Calculated results with some random noise added

bixbyite In2O3, Si on the In sublattice next to the Ge-on-In substitution; approximate HSE06; energy released by the reaction Ge_In(+1) + Si_In(+1) → Ge_In–Si_In(+2) 0.25 eV
zinc-blende GaAs, Te on the As sublattice and the Ga monovacancy side by side; approximate HSE06; E(0/-1) − E_VBM 0.28 eV
orthorhombic Si2N2O, N at a site normally held by O with N occupying one O site as its nearest neighbour; approximate HSE06; binding energy for N_O(0) + N_O(+1) → N_O–N_O(+1) 1.81 eV
hexagonal La2O3, strontium substituting for lanthanum paired with substitutional zirconium on the lanthanum sublattice; approximate HSE06 (remark: the host may rearrange around Sr_La–Zr_La(+1)); +1/0 level relative to the VBM 1.35 eV